Output of a DFT surrogate for known or invented materials.

CuGaAlO6As (Cc), (11-2)-oriented surface by ML-r2SCAN → valence band maximum below the vacuum level 5.61 eV
V3GeSb2Se9 (P-1) by ML-r2SCAN+rVV10 → effective hole mass 2.66 m₀
BaPd2S4 (barium palladium sulfide) (P21/m) by ML-HSE06 → high-frequency dielectric constant 7.55
Pt(111) bonded to Sc-ended ScB2(0001) by ML-r2SCAN+rVV10 (remark: this method failed a lab check) → separation work 5.53 J m⁻²
26.6La2O3·46.2SiO2·13.3Ta2O5·14TiO2 glass by ML-r2SCAN (remark: a learned potential made the glass) → predicted E_gap (incl. tail states) 3.71 eV
CuZn(110) bonded to OsB2(110) by ML-r2SCAN+rVV10 (remark: this method failed a lab check) → separation work 3.12 J m⁻²
NiMnSn2O6 (P21/c), (11-3) surface by ML-r2SCAN+U → surface energy γ 1.21 J m⁻²
La2NiAg intermetallic (P21/m), (10-1)-oriented surface by ML-r2SCAN → work function φ 2.62 eV
GeSi8C9 (I-4m2), P on C's site by ML-HSE06 (remark: further charges may be stable) → (1+/0) level relative to the valence band maximum 2.31 eV
CsMgH3 (cesium magnesium hydride) (P63/mmc), (0001)-oriented surface, from the bulk band edges by ML-r2SCAN → valence band maximum below the vacuum level 3.31 eV
Ba4EuO10Al3 (Cm) by ML-r2SCAN (remark: without LO-TO splitting) → maximum zone-center phonon frequency (no LO-TO splitting) 850 cm⁻¹
Y2Au15Ga2 intermetallic (R-3m), (10-11)-oriented surface by ML-r2SCAN → surface energy γ 0.86 J m⁻²
InGaTe3 (indium gallium telluride) (Cc), Y_Ga defect by ML-HSE06 (remark: further charges may be stable) → (1+/0) level relative to the valence band maximum 0.01 eV
SrLa3Mg4 (Pmmm) by ML-r2SCAN → plasma energy 2.58 eV
SrGe/ZnO(000-1) Schottky junction by ML-r2SCAN with HSE06 band edges (remark: this method failed a lab check) → electron barrier height -0.01 eV
PtGe2 on Si(001), with segregated Y by ML-r2SCAN with HSE06 band edges (remark: this method failed a lab check) → electron barrier height 0.43 eV